Surrogate-model predictions

Q: What does ML-predicted HSE06 give for In on the Hf site next to Fe in an interstitial position in monoclinic HfO2 (remark: shallow levels aren't counted)?
A: The transition level above valence band (-1/-2) is 5.49 eV.

Q: What does ML-predicted HSE06 give for Al on the Si site next to Br on the N site in beta-Si3N4?
A: The binding energy (positive if they attract) (Al_Si(-1) + Br_N(0) → Al_Si–Br_N(-1)) is 0.32 eV.

Q: What does ML-HSE06 give for N on O's site next to Sr on Ce's site in ceria (CeO2) (Fm-3m)?
A: The binding energy (positive if they attract) (N_O(0) + Sr_Ce(-2) → N_O–Sr_Ce(-2)) is 0.13 eV.

Q: What does ML-predicted r2SCAN give for V_{N}-mediated S_{N} diffusion in orthorhombic Si2N2O (Cmc21, no. 36) (q = -2)?
A: The migration barrier is 4.64 eV.

Q: What does ML-estimated HSE06 give for Ge on Zr's site next to Mg on Hf's site in HfZrO4 (Pc) (an ordered alloy)?
A: The binding energy (positive if they attract) (Ge_Zr(0) + Mg_Hf(+1) → Ge_Zr–Mg_Hf(+1)) is 0.85 eV.

Task: estimate the ML-estimated HSE06 result for Cl on the O site next to In on the Ge site in α-quartz GeO2 (P3121, no. 152).
Answer: binding energy (positive if they attract) (between neutral defects) 5.29 eV

Q: What does surrogate HSE06 give for F on O's site next to Fe on Mg's site in MgO (Fm-3m)?
A: The binding energy (positive if they attract) (F_O(+1) + Fe_Mg(0) → F_O–Fe_Mg(+1)) is 0.16 eV.

Task: estimate the ML-estimated HSE06 result for Hf on the Ga site next to Hf on the Ga site in α-GaN.
Answer: binding energy (positive if they attract) (Hf_Ga(+1) + Hf_Ga(+1) + e⁻ → Hf_Ga–Hf_Ga(+1)) -0.17 eV

Q: What does ML-estimated HSE06 give for F on P's site next to Si on In's site in zinc-blende InP (F-43m)?
A: The binding energy (positive if they attract) (between neutral defects) is 0.84 eV.

Task: estimate the ML-estimated HSE06 result for P on the Si site next to F in an interstitial position in zinc-blende SiC.
Answer: binding energy (positive if they attract) (P_Si(+1) + F_i(-1) → P_Si–F_i(0)) 0.41 eV

Q: What does surrogate HSE06 give for Li on the Ga site next to an As monovacancy in zinc-blende GaAs (F-43m, no. 216)?
A: The binding energy (positive if they attract) (Li_Ga(-2) + v_As(+1) → Li_Ga–v_As(-1)) is 1.41 eV.

Task: estimate the ML-predicted HSE06 result for Mn on Ti's site next to a vacancy of Ti in anatase TiO2 (I41/amd).
Answer: binding energy (positive if they attract) (Mn_Ti(-1) + v_Ti(-4) → Mn_Ti–v_Ti(-5)) -0.24 eV

Task: estimate the ML-predicted HSE06 result for an O monovacancy next to Li in an interstitial position in corundum (Al2O3).
Answer: binding energy (positive if they attract) (Fermi level at the conduction band's bottom) 2.14 eV

Q: What does ML-estimated HSE06 give for N on the O site next to N on the O site in α-SnO?
A: The binding energy (positive if they attract) (N_O(-1) + N_O(-1) + h⁺ → N_O–N_O(-1)) is 0.22 eV.

Q: What does ML-r2SCAN give for N_{i} diffusion in α-quartz SiO2 (P3221, no. 154) (q = +1)?
A: The migration barrier is 1.58 eV.

Q: What does ML-HSE06 give for P on the Al site next to the N self-interstitial in wurtzite AlN (remark: shallow levels aren't counted)?
A: The transition level above valence band (-1/-3) is 5.42 eV.

Task: estimate the surrogate r2SCAN result for Pt_{i} diffusion in zircon-type HfSiO4 (I41/amd, no. 141) (q = +1).
Answer: migration barrier 0.84 eV

Task: estimate the ML-HSE06 result for Ni on the W site next to H in an interstitial position in tungstenite (WS2) (P63/mmc, no. 194).
Answer: binding energy (positive if they attract) (Fermi level at mid-gap) 1.28 eV

Q: What does surrogate HSE06 give for Cl on the O site next to Hf on the Zr site in monoclinic ZrO2?
A: The binding energy (positive if they attract) (Fermi level at the conduction band's bottom) is 0.16 eV.

Q: What does surrogate HSE06 give for Ba on the Ga site next to Fe on the Ga site in β-Ga2O3 (remark: shallow levels aren't counted)?
A: The transition level above valence band (+1/0) is 0.95 eV.

Task: estimate the ML-estimated r2SCAN result for Si_{i} diffusion in diamond-cubic Ge (Fd-3m, no. 227) (q = +2).
Answer: migration barrier 1.05 eV

Q: What does estimated r2SCAN give for Ti_{i} diffusion in zinc-blende ZnS (F-43m, no. 216) (q = +3)?
A: The migration barrier is 1.47 eV.

Task: estimate the ML-HSE06 result for interstitial Co next to interstitial Ni in wurtzite ZnO (P63mc).
Answer: binding energy (positive if they attract) (Co_i(+2) + Ni_i(+1) → Co_i–Ni_i(+3)) -0.79 eV